Machine-learning estimates, not calculations

According to ML-HSE06, La substituting for Al as a nearest neighbour of one S atom in place of a host O atom in α-Al2O3 (remark: shallow levels aren't counted) has a thermodynamic +2/+1 level above the valence band of 2.1 eV.

At the ML-predicted HSE06 level, C at a site normally held by N immediately neighbouring substitutional C on the N site in β-Si3N4 (remark: shallow levels aren't counted) shows a ε(+1/0) − E_V of 1 eV.

At the surrogate HSE06 level, Ti migration by the vacancy mechanism in BAs (F-43m) (zinc-blende, on B's site, paired with a vacancy of B, charge +1) shows a diffusion barrier of 4.19 eV.

At the estimated HSE level, a Si antisite on the O site neighboring an interstitial vanadium atom in α-quartz silica shows an Eb for Si_O⁻ + vanadiumᵢ⁺ ⇌ (Si_O-vanadiumᵢ)⁰ (positive if bound) of 3.9 eV.

At the ML-estimated HSE06 level, an extra Cl atom between lattice sites in the first coordination shell of Ba substituting for B in h-BN (P63/mmc) shows a neutral complex dissociation energy of 3.82 eV.

At the surrogate HSE06 level, Re on Al's site next to interstitial N in B3 AlAs (remark: shallow levels aren't counted) shows a transition level below conduction band (0/-1) of 0.66 eV.

According to surrogate HSE06, the Cd_In-Na_In pair in zinc-blende InP (F-43m) has a defect-pair binding energy for Cd_In(-1) + Na_In(0) → Cd_In–Na_In(-1) of 0.26 eV.

According to ML-predicted DFT-r2SCAN, vacancy-mediated vanadium diffusion on the Rh sublattice in fcc rhodium metal has a migration barrier of 1.67 eV.

At the ML-predicted r2SCAN level, diffusing Cr interstitials, q = +2 in ZnTe (F-43m) (zinc-blende) shows a migration barrier of 0.68 eV.

According to ML-estimated HSE06, a nearest-neighbor pair of an extra, interstitial Be atom and substitutional P on the Si sublattice in zircon-type HfSiO4 (remark: shallow levels aren't counted) has a transition level above valence band (+3/+1) of 4.02 eV.

At the ML-estimated HSE06 level, a Ni interstitial beside a Ge_Zr substitution in monoclinic ZrO2 (remark: shallow levels aren't counted) shows a +2/+1 transition level relative to the CBM (downward) of 3.03 eV.

According to ML-estimated r2SCAN, O on the Si site paired with a Si vacancy in charge state +1 in SiC (4H) has a migration barrier of 5.76 eV.